Machine-learning estimates, not calculations

P4/mmm CuAu(110)/Cmcm Zr₃AlN(021) junction by surrogate r2SCAN+rVV10 → work of separation 3.71 J/m²
Sr(001)/Al-terminated Ti₂AlN(0001) by surrogate r2SCAN+rVV10 (remark: this method has passed no lab check, and failed one on pairs that react) → work of separation 1.29 J/m²
I4/mmm WSi2(001) on Pnnm CuSe2(010) by surrogate r2SCAN+rVV10 → work of separation 1.42 J/m²
P63/mmc Ta4AlC3(0001) on Pnma BaCu2Se2(101) by surrogate r2SCAN+rVV10 (remark: this method failed a lab check: work of separation) → work of separation 2.61 J/m²
R-3m Bi(01-12)/Fm-3m ZrC(100) junction by surrogate r2SCAN+rVV10 → work of separation 1.58 J/m²
Cmcm ZrTe₅(021)/Pm-3m ScPt(110) junction by surrogate r2SCAN+rVV10 → work of separation 1.56 J/m²
Y(0001)/Ta₂Si(101) by surrogate r2SCAN+rVV10 (remark: this method has passed no lab check, and failed one on pairs that react) → work of separation 3.25 J/m²
P2₁/m Nb₂Se₃(10-1)/P6₃/mcm Hf₅Al₃N(10-10) junction by surrogate r2SCAN+rVV10 → work of separation 1.43 J/m²
Pnma Pd₃B(001)/F-43m ZnTe(110) junction by surrogate r2SCAN+rVV10 (remark: this method failed a lab check: work of separation) → work of separation 1.26 J/m²
I4/mmm TiGa₃(112)/Fd-3m LuIr₂(100) junction by surrogate r2SCAN+rVV10 → work of separation 4.06 J/m²
Cmcm V₂B₃(010)/P4₂/mnm RuO₂(100) junction by surrogate r2SCAN+rVV10 → work of separation 5.1 J/m²
Pnma SrCO₃(101)/Fm-3m KCl(100) junction by surrogate r2SCAN+rVV10 → work of separation 0.3 J/m²
Cmc2₁ Si₂N₂O(110)/Fd-3m Bi₂Sn₂O₇(110) junction by surrogate r2SCAN+rVV10 → work of separation 1.54 J/m²
Pm-3m NiAl(110) on Fm-3m LaSb(100) by surrogate r2SCAN+rVV10 → work of separation 1.51 J/m²
Mg(0001)/HfN(110) by surrogate r2SCAN+rVV10 (remark: this method has passed no lab check, and failed one on pairs that react) → work of separation 2.22 J/m²
Pm-3m TbMg(110)/Pnma IrGe(001) junction by surrogate r2SCAN+rVV10 → work of separation 3.03 J/m²
P4/nmm TaMoN(001) on P63/mmc Ru2B3(10-11) by surrogate r2SCAN+rVV10 → work of separation 2.28 J/m²
P-31c Ti₃O(0001)/P6₃22 Ni₃N(0001) junction by surrogate r2SCAN+rVV10 → work of separation 6.24 J/m²
P4/mmm CoPt(100)/P-3m1 TiTe₂(0001) junction by surrogate r2SCAN+rVV10 → work of separation 1.46 J/m²
Fd-3m ScNi₂(100)/P4/nmm ZrS(001) junction by surrogate r2SCAN+rVV10 → work of separation 1.87 J/m²
P4/mmm CoPt(101)/P-3m1 Mg₃Sb₂(0001) junction by surrogate r2SCAN+rVV10 (remark: this method failed a lab check: work of separation) → work of separation 1.91 J/m²
Imm2 Cu₂SnTe₃(101)/P6/mmm Li₃N(11-20) junction by surrogate r2SCAN+rVV10 (remark: this method failed a lab check: work of separation) → work of separation 1.37 J/m²
P2₁/m ZrTe₃(001)/I4/mmm Pt₂Si(100) junction by surrogate r2SCAN+rVV10 → work of separation 1.45 J/m²
Fd-3m YIr2(110) on Fm-3m SrSe(100) by surrogate r2SCAN+rVV10 (remark: this method failed a lab check: work of separation) → work of separation 1.55 J/m²
Al(111)/Sr-terminated SrVO₃(001) by surrogate r2SCAN+rVV10 (remark: this method has passed no lab check, and failed one on pairs that react) → work of separation 0.86 J/m²
P63/mcm Y5Si3(0001) on R-3c Ga2O3(0001) by surrogate r2SCAN+rVV10 (remark: this method failed a lab check: work of separation) → work of separation 3.07 J/m²
Pt(001)/Mo₅Si₃(101) by surrogate r2SCAN+rVV10 (remark: this method has passed no lab check, and failed one on pairs that react) → work of separation 4.65 J/m²
Pnma PdGe(111)/P6₃/mmc NiAs(10-10) junction by surrogate r2SCAN+rVV10 → work of separation 1.68 J/m²
Pm-3n V₃Ge(100)/P6₃/mmc TiSe(10-10) junction by surrogate r2SCAN+rVV10 → work of separation 2.45 J/m²
Pnma NiSi(001)/Fm-3m Co₂MnGa(110) junction by surrogate r2SCAN+rVV10 → work of separation 3.46 J/m²
Fd-3m ZrW₂(111)/I4/mmm Gd₂BiO₂(001) junction by surrogate r2SCAN+rVV10 → work of separation 3.29 J/m²
Fd-3m ScNi₂(111)/F-43m AlSb(111)A junction by surrogate r2SCAN+rVV10 (remark: this method failed a lab check: work of separation) → work of separation 2.67 J/m²